Estimates, from a fitted model

ML-estimated Young's modulus E [gigapascals]
Ni0.85Cu0.15 is 203
Ta3.79Ti4.21O0.02 is 87
Zr0.85Ti0.15C is 407
MgGe1.2Ti0.8O5 is 194
Re3B3As10 is 255
HfNbTaWVC5 is 465
Ti0.61V0.39C is 476
C0.95N0.05 is 220
Ho4Au2O9 is 174
Si0.18Ge0.82 is 127
Ba0.42Ni4Sb11.28Si0.72 is 109
SnH2O3 is 131
Ti0.9Bi0.1C0.97 is 375
Ti0.21Ce0.79C0.961 is 143
La0.35Nd0.65B6 is 294
Zr2V3C4N is 396
Cr3Fe is 285
Ta0.77V0.23C is 502
YB5.4P0.6 is 269
Lu2Zr2O7 is 238
HfTiWC3 is 480
CoGa2Te4 is 51
Yb2ScCd3 is 66
TiCuTe2S is 56